| crystal | theory | contact potential [eV] |
|---|---|---|
| cubic titanium nitride (100)/hexagonal Nb3S4(10-10) interface | ML-r2SCAN+rVV10 | -0.93 |
| hexagonal SrPd5(0001)/CsCl-type YbPd(110) interface | ML-r2SCAN+rVV10 | 1.99 |